These calculated values have been blurred a little, so none is exact

approximate r2SCAN predicts that migration of interstitial La in YOF (R-3m) (rhombohedral, charge +3) (remark: In r2SCAN the search met a form with two or more host atoms on other elements' sites, 3.7 eV under the path's top) has a migration barrier (within the (0 0 1) plane) of 3.66 eV.
approximate HSE06 predicts that the nearest-neighbour pair of the N-on-O substitution and the V_Ga defect in β-Ga2O3 (C2/m) (remark: N_O–v_Ga(-4) may not be converged; N_O–v_Ga can rearrange into a lower defect; v_Ga can rearrange into a lower defect) has a fixed-charge binding energy (q = -4) of -1.21 eV.
approximate HSE06 gives P replacing a Si atom in zircon (ZrSiO4) an energy of the +1/-1 transition below the conduction band bottom of 0.92 eV.
approximate HSE06 predicts that the 1NN complex of one As atom in place of a host Si atom with Hf on the Si sublattice in α-quartz SiO2 (P3221) has an equilibrium binding energy at mid-gap of 0.49 eV.
approximate HSE06 gives a V_Al vacancy in zinc-blende AlAs (remark: v_Al can rearrange into a lower defect) a transition level above valence band (-2/-3) of 1.68 eV.
approximate HSE06 gives Nb replacing a Hf atom beside In substituting for Hf in monoclinic HfO2 a binding energy (positive if they attract) (Fermi level at mid-gap) of 0.01 eV.
approximate HSE06 predicts that one Ge atom in place of a host Al atom and Mg at a site normally held by Al on neighbouring sites in wurtzite AlN has a 0/-2 level below the conduction band minimum of 0.54 eV.
approximate HSE06 gives a B_C substitution next to Ga in place of one Si atom in 4H-SiC a fixed-charge binding energy for B_C(0) + Ga_Si(0) → B_C–Ga_Si(0) of 1.37 eV.
approximate HSE06 gives S on Si's site next to S on Si's site in silicon a binding energy (positive if they attract) (Fermi level at the conduction band's bottom) of 1.98 eV.
approximate HSE06 gives a complex of substitutional Si on the Ge sublattice and an O interstitial in diamond-cubic Ge a binding energy evaluated at the conduction band's bottom of 1.09 eV.
approximate HSE06 gives the -1 state of interstitial F atoms in TiO2 (anatase) a hopping barrier for long-range diffusion (in all three dimensions) of 0.41 eV.
approximate HSE06 predicts that a single Mg atom replacing Si in the first coordination shell of a single C atom replacing Si in β-Si3N4 has a binding energy of the pair in charge state -1 of 0.97 eV.
approximate r2SCAN predicts that migration of interstitial F in SrTiO3 (I4/mcm) (tetragonal, charge -1) has an energy barrier for diffusion (excluding formation) (within the (1 1 0) plane) of 0.76 eV.
approximate HSE06 predicts that the nearest-neighbour configuration of one Cu atom in place of a host Zn atom and a vacancy on the O sublattice in wurtzite ZnO has a binding energy (positive if they attract) (Cu_Zn(0) + v_O(+2) → Cu_Zn–v_O(+2)) of 0.57 eV.
approximate HSE06 gives Zn substituting for Al beside substitutional N on the O sublattice in α-Al2O3 a fixed-charge binding energy for N_O(0) + Zn_Al(-1) → N_O–Zn_Al(-1) of -0.27 eV.
approximate HSE06 predicts that a C_Ga substitution beside substitutional B on the Ga sublattice in wurtzite GaN (P63mc) has an energy gain upon B_Ga(0) + C_Ga(+1) → B_Ga–C_Ga(+1) of 0.36 eV.